Machine-learning estimates, not calculations

HfIr<sub>3</sub>(111)/ditellurium pentoxide (001)
functional: ML-predicted r2SCAN+rVV10
remark: this method failed a lab check: work of separation
work of separation (WoS): 1.9 J m⁻²